Machine-learning estimates, not calculations

We ran ML-HSE06 on the Ba_Hf-Sr_Hf pair in monoclinic HfO2 (remark: shallow levels aren't counted) and found that its ε(-2/-4) − E_V is 2.27 eV.
We ran surrogate HSE06 on Ge on the C sublattice immediately neighbouring the C interstitial in 4H-SiC [P63mc] (remark: shallow levels aren't counted) and found that its transition level above valence band (+2/+1) is 1.37 eV.